Surrogate-model predictions

{"compound": "wurtzite AlN", "space_group": "P63mc", "system": "In on Al's site next to Ti on Al's site", "method": "ML-HSE06", "pair binding energy (In_{Al} (q = 0) + Ti_{Al} (q = 0) → (In_{Al}–Ti_{Al}) (q = 0), positive means attraction) [eV]": 0.03}
{"compound": "theta-Al2O3", "space_group": "C2/m", "system": "B on Al's site next to Mn on Al's site", "method": "ML-estimated HSE06", "pair binding energy (B_{Al} (q = 0) + Mn_{Al} (q = +1) → (B_{Al}–Mn_{Al}) (q = +1), positive means attraction) [eV]": 0.26}
{"compound": "4H-SiC", "space_group": "No. 186", "system": "fluorine substituting for silicon complexed with arsenic substituting for silicon", "method": "ML-estimated HSE06", "remark": "shallow levels aren't counted", "acceptor ionization energy (−/0) [eV]": 2.73}
{"compound": "diamond cubic Si", "system": "nickel at a substitutional site complexed with germanium at a substitutional site", "method": "surrogate HSE06", "remark": "shallow levels aren't counted", "acceptor ionization energy (−/0) [eV]": 0.87}
{"compound": "quartz (SiO₂)", "space_group": "No. 154", "system": "copper interstitial defect complexed with copper substituting for silicon", "method": "surrogate HSE06", "pair binding energy (Fermi energy at mid-gap, positive means attraction) [eV]": 3.52}
{"compound": "2H-MoS₂", "system": "lithium interstitial defect complexed with nitrogen substituting for sulfur", "method": "ML-predicted HSE06", "pair binding energy (N_{S} (q = -1) + Liᵢ (q = +1) → (N_{S}–Liᵢ) (q = 0), positive means attraction) [eV]": 0.88}
{"compound": "monoclinic HfO₂", "system": "tungsten substituting for hafnium complexed with carbon substituting for oxygen", "method": "ML-HSE06", "pair binding energy (Fermi energy at mid-gap, positive means attraction) [eV]": 2.51}
{"compound": "zinc-blende ZnS", "system": "diffusion of the Lu_{Zn}-V_{Zn} complex, charge state -1", "method": "ML-estimated r2SCAN", "migration barrier [eV]": 1.59}
{"compound": "cubic ZnTe", "system": "chromium interstitial defect complexed with tantalum substituting for zinc", "method": "ML-estimated HSE06", "pair binding energy (neutral defects, positive means attraction) [eV]": 0.47}
{"compound": "α-quartz GeO₂", "system": "Asᵢ migration, charge state +5", "method": "ML-HSE06", "migration barrier [eV]": 1.51}
{"compound": "CuAu-I ordered InGaAs₂", "space_group": "No. 115", "system": "manganese substituting for gallium complexed with carbon substituting for arsenic, alloy with ordered site occupancy", "method": "ML-estimated HSE06", "remark": "shallow levels aren't counted", "transition level ε(2−/−) measured down from the CBM [eV]": 0.1}
{"compound": "hexagonal La2O3", "space_group": "P-3m1", "system": "N on O's site next to interstitial Na", "method": "ML-HSE06", "pair binding energy (N_{O} (q = -1) + Naᵢ (q = -1) → (N_{O}–Naᵢ) (q = -2), positive means attraction) [eV]": 0.14}
{"compound": "zinc-blende GaAs", "space_group": "No. 216", "system": "zinc substituting for gallium complexed with tungsten substituting for gallium", "method": "estimated HSE06", "remark": "shallow levels aren't counted", "transition level ε(0/+) measured from the VBM [eV]": 0.67}
{"compound": "monoclinic ZrO₂", "system": "tellurium substituting for oxygen complexed with sulfur substituting for oxygen", "method": "ML-predicted HSE06", "remark": "shallow levels aren't counted", "transition level ε(2+/4+) measured from the VBM [eV]": 1.66}
{"compound": "cuprite (Cu₂O)", "system": "magnesium substituting for copper complexed with fluorine substituting for oxygen", "method": "ML-estimated HSE06", "pair binding energy (F_{O} (q = -1) + Mg_{Cu} (q = +1) → (F_{O}–Mg_{Cu}) (q = 0), positive means attraction) [eV]": 1.2}
{"compound": "β-Ga₂O₃", "space_group": "No. 12", "system": "oxygen-site vacancy complexed with antimony substituting for gallium", "method": "ML-estimated HSE06", "pair binding energy (Sb_{Ga} (q = +2) + V_{O} (q = 0) → (Sb_{Ga}–V_{O}) (q = +2), positive means attraction) [eV]": 1}
{"compound": "rhombohedral LaAlO₃", "system": "lanthanum-site vacancy complexed with lithium substituting for aluminum", "method": "ML-predicted HSE06", "pair binding energy (Li_{Al} (q = 0) + V_{La} (q = 0) → (Li_{Al}–V_{La}) (q = 0), positive means attraction) [eV]": 1.34}
{"compound": "zinc-blende InP", "space_group": "No. 216", "system": "vanadium interstitial defect complexed with oxygen substituting for phosphorus", "method": "ML-estimated HSE06", "remark": "shallow levels aren't counted", "transition level ε(+/2+) measured from the VBM [eV]": 0.69}
{"compound": "2H-WS₂", "system": "scandium substituting for tungsten complexed with gallium substituting for tungsten", "method": "surrogate HSE06", "pair binding energy (Fermi energy at the valence band edge, positive means attraction) [eV]": 0.37}
{"compound": "fluorite-type CaF₂", "system": "Geᵢ migration, charge state +2", "method": "ML-predicted HSE06", "migration barrier [eV]": 1.72}
{"compound": "HfZrO4", "space_group": "Pc", "system": "Al on Hf's site next to Cu on Hf's site, an ordered alloy", "method": "ML-HSE06", "remark": "shallow levels aren't counted", "acceptor ionization energy (−/0) [eV]": 1.03}
{"compound": "β-Si₃N₄", "system": "diffusion of the C_{N}-V_{N} complex, charge state 0", "method": "ML-estimated HSE06", "migration barrier [eV]": 5.08}
{"compound": "rock-salt MgO", "system": "diffusion of the Se_{O}-V_{O} complex, charge state +2", "method": "surrogate r2SCAN", "migration barrier [eV]": 2.75}
{"compound": "SnO", "space_group": "P4/nmm", "system": "Si migration by the interstitial mechanism, tetragonal, charge +2", "method": "surrogate r2SCAN", "migration barrier [eV]": 1.09}